Rough figures, taken from calculations and perturbed at random.

For a N atom occupying an O lattice site adjacent to a N atom occupying an O lattice site (N_{O}–N_{O}) in periclase (MgO), the association energy (N_{O} (q = -1) + N_{O} (q = 0) -> (N_{O}-N_{O}) (q = -1), positive = bound) at the approximate PBE0 level of theory is 0.0 eV.
With approximate r2SCAN meta-GGA, the association energy (B_{C} (q = -1) + Be_{C} (q = +1) -> (B_{C}-Be_{C}) (q = 0), positive = bound) for substitutional B adjacent to substitutional Be (B_{C}–Be_{C}) in diamond (C) is 1.69 eV.
Going by approximate PBE0, the association energy (Al_{Sc} (q = 0) + Mg_{Sc} (q = -1) -> (Al_{Sc}-Mg_{Sc}) (q = -1), positive = bound) for an Al atom occupying a Sc lattice site adjacent to a Mg atom occupying a Sc lattice site (Al_{Sc}–Mg_{Sc}) in C-type Sc2O3 should be -0.49 eV.
Method: approximate HSE06 hybrid DFT; property: association energy (Fermi level at the conduction band minimum, positive = bound); structure: La on Zr's site next to La on Zr's site in monoclinic ZrO2 (P21/c); value: about -0.20 eV.
Using approximate r2SCAN meta-GGA, we find that the association energy (Sr_{Hf} (q = -2) + V_{O} (q = +2) -> (Sr_{Hf}-V_{O}) (q = 0), positive = bound) for a Sr atom occupying a Hf lattice site adjacent to an O monovacancy (Sr_{Hf}–V_{O}) in monoclinic HfO2 (No. 14) is about 2.46 eV.
Here the association energy (Hf_{Zr} (q = 0) + Sc_{Zr} (q = 0) -> (Hf_{Zr}-Sc_{Zr}) (q = 0), positive = bound) for a Hf atom occupying a Zr lattice site adjacent to a Sc atom occupying a Zr lattice site (Hf_{Zr}–Sc_{Zr}) in monoclinic ZrO2 (No. 14) is given by approximate HSE06 hybrid DFT as -0.24 eV.
The entry for a C atom occupying an O lattice site adjacent to a F atom occupying an O lattice site (C_{O}–F_{O}) in HfO2 (No. 29) records the approximate r2SCAN meta-GGA association energy (C_{O} (q = -2) + F_{O} (q = -1) -> (C_{O}-F_{O}) (q = -3), positive = bound) as 0.3 eV.
Turning to a C atom occupying an O lattice site adjacent to a W atom occupying a Hf lattice site (C_{O}–W_{Hf}) in monoclinic HfO2 (No. 14) (remark: the host may rearrange around C_O–W_Hf(+4); C_O–W_Hf can rearrange into a lower defect), the approximate r2SCAN meta-GGA association energy (C_{O} (q = +3) + W_{Hf} (q = +1) -> (C_{O}-W_{Hf}) (q = +4), positive = bound) amounts to about 0.5 eV.
